Surrogate-model predictions

Q: What does ML-r2SCAN+rVV10 give for NiSi(001) on top of Li(100)?
A: The work of separation (WoS) is 2.61 J/m².

Task: estimate the ML-r2SCAN+rVV10 result for Al(100) on top of SnWO4(010) (remark: this method failed a lab check: work of separation).
Answer: work of separation (WoS) 0.41 J/m²

Task: estimate the ML-r2SCAN+rVV10 result for CoO(100) on top of AlSb(110).
Answer: work of separation (WoS) 0.82 J/m²

Q: What does ML-r2SCAN+rVV10 give for TiH2(101) on top of ErMg(111)?
A: The work of separation (WoS) is 2.13 J/m².

Q: What does ML-r2SCAN+rVV10 give for HoTl(111) on top of Mg2Si(111) (remark: this method failed a lab check: work of separation)?
A: The work of separation (WoS) is 1.38 J/m².